Machine-learning estimates, not calculations

We ran estimated HSE06 hybrid DFT on Fe on Hf's site next to Ta on Hf's site in HfO2 in Pca21 (remark: shallow levels aren't counted) and found that its transition level above valence band (+1/0) is 1.18 eV.